However they are worded, all statements below give machine-learned estimates of the named method's results, not calculations or measurements. Some random noise has been added.

Our estimated r2SCAN estimate of the interface segregation energy (lowest-energy interface site minus semiconductor bulk site) for the Na interstitial at the interface of amorphous Ta0.8B0.2O2.3 on Si3Ge(001) (remark: an idealized interface; a learned potential made the glass) is about -4.1 eV.
Estimated r2SCAN puts the dopant segregation energy for the N_i defect at an interface site in the V3B2/Si(001) stack (remark: an idealized interface) at about -1.8 eV.
The estimated r2SCAN segregation energy (negative when the best interface site is more stable than a site inside the semiconductor) for one S atom in an interstitial position at the interface between ScNi5 and SiGe(110) (remark: an idealized interface) is -3.2 eV.
At the estimated r2SCAN+rVV10 level, the relaxed separation work for the Au(111)/Sr-ended SrVO3(001) (cubic perovskite structure) interface after the addition of O at a dose of 9.1e14 cm^-2 (remark: this method has passed no lab check, and failed one on pairs that react) is 1.39 J/m2.
Within the estimated r2SCAN approximation, the film-substrate work of separation (including relaxation, with the impurity remaining on the surface where it is more stable) for a film of Ta(110) on BaO-ended cubic perovskite-type BaTiO3(001) with 1.1e15 N atoms per square centimetre at the interface (remark: not checked against measurements) takes the value 1.0 J/m².
As for a defect pair in silicon with a single vanadium interstitial next to Nb at an interstitial site, the association energy (energy released on pairing, with all species neutral) with estimated HSE06 comes out at about 1.47 eV.
Note on an interstitial Cu atom next to Ni on the Si sublattice in SiGe (remark: all defects neutral): defect-defect binding energy with estimated HSE06 is 1.70 eV.
With the estimated r2SCAN functional, the work of separation (relaxed separated slabs minus the joined interface, per unit area, with the impurity on its preferred side) for an interface holding Cl at a coverage of 2/3 ML between Cu(111) and B-ended CuAl2-type Mo2B(001) (remark: not checked against measurements) works out to 1.0 J/m².
Estimated r2SCAN+rVV10 puts the work of separation for the In(101)/HfO2(-111) (baddeleyite structure) boundary decorated with 6.9e14 atoms/cm² of S (remark: this method failed a lab check: a work of adhesion's change between two substrates) at about 0.6 J/m².
Note on Li on the Zn sublattice paired with a single Co interstitial at nearest-neighbour distance in ZnS (F-43m) (remark: all defects neutral): defect-pair binding energy with estimated HSE06 is 2.9 eV.
The defect-defect binding energy that estimated HSE06 assigns to zinc-blende ZnSe containing a single Sn atom replacing Zn and an interstitial N atom as nearest neighbours (remark: all defects neutral) is about 2.71 eV.
What does estimated r2SCAN give for the bulk-to-interface segregation energy of one Ag atom in an interstitial position at the interface that Si(110) forms with Sc3In (remark: an idealized interface)? about -1.8 eV.
The estimated HSE06 data give the pairwise binding energy for O at a site normally held by Se and Zn at an interstitial site side by side in bulk 2H-WSe2 (remark: all defects neutral) as about 1.2 eV.
When a defect pair in zinc-blende ZnTe with an extra Mo atom between lattice sites next to the Cu_i defect is treated with estimated HSE06, the pair binding energy (energy of the isolated neutral defects minus that of the neutral pair) is 0.86 eV.
For the nearest-neighbour pair of a single Ga atom replacing Mo and B at a site normally held by Mo in monolayer MoSe2 (remark: all defects neutral), we find the estimated HSE06 pairwise binding energy to be 1.44 eV.
System: an extra Ag atom between lattice sites at an interface site in the Hf5Ge3/SiGe(001) stack (remark: an idealized interface); functional: estimated r2SCAN; dopant segregation energy: -2.97 eV.
Using estimated r2SCAN, we find that the segregation energy for an interstitial O atom located at the Si(001)/CoAl boundary (remark: an idealized interface) is about -1.0 eV.
